compound; symmetry; functional; cohesive energy with spin-orbit coupling [eV/atom]
trigonal RhMg2BaH8; P-3m1, trigonal; ML-r2SCAN meta-GGA; 2.9
rhombohedral MnBaH9; R-3m, rhombohedral; ML-r2SCAN meta-GGA; 2.7
hexagonal Sn5PtEr3; P-62m, hexagonal; ML-r2SCAN meta-GGA; 4.3
cubic PdSb3; Im-3, cubic; ML-r2SCAN meta-GGA; 3.2
orthorhombic In3Rh4Si; Pmm2, orthorhombic; ML-r2SCAN meta-GGA; 4.6
NiRu5Ga6; P31m; ML-r2SCAN meta-GGA; 4.7
monoclinic Au5Ag2Pd5; C2/m, monoclinic; ML-r2SCAN meta-GGA; 3.8
monoclinic TiAsP2Ru2; Pm, monoclinic; ML-r2SCAN meta-GGA; 5.1
Cu3La2Au; Cmmm; ML-r2SCAN meta-GGA; 4.2
tetragonal SnNiCa; P4/nmm, tetragonal; ML-r2SCAN meta-GGA; 3.7
rhombohedral Zn4Au3Mn; R-3m, rhombohedral; ML-r2SCAN meta-GGA; 2.7
orthorhombic SnZr3S; Cmcm, orthorhombic; ML-r2SCAN meta-GGA; 5.6
cubic Ir3La4; I-43d, cubic; ML-r2SCAN meta-GGA; 5.6
TlIF4; C2/c; ML-r2SCAN meta-GGA; 2.6
orthorhombic Ba7Ge3O2; Cmmm, orthorhombic; ML-r2SCAN meta-GGA; 3.9
tetragonal Bi3Zn4Ba2Br2; I4/mmm, tetragonal; ML-r2SCAN+rVV10; 2.6
tetragonal IrPd3La2Si4; P-4m2, tetragonal; ML-r2SCAN meta-GGA; 5.4
rhombohedral Au4CoRh3La8; R-3m, rhombohedral; ML-r2SCAN meta-GGA; 4.8
tetragonal Ag2O2F3; P4/mmm, tetragonal; ML-r2SCAN meta-GGA; 2.9
monoclinic HfSeO3; C2/m, monoclinic; ML-r2SCAN+rVV10; 5.9
tetragonal ZrWSi4; I-4m2, tetragonal; ML-r2SCAN meta-GGA; 5.7
tetragonal Ga2MgGe2; P4/mbm, tetragonal; ML-r2SCAN meta-GGA; 2.9
orthorhombic Bi9TiHf2; Cmm2, orthorhombic; ML-r2SCAN meta-GGA; 2.9
tetragonal Au2V; I4/mmm, tetragonal; ML-r2SCAN meta-GGA; 4.1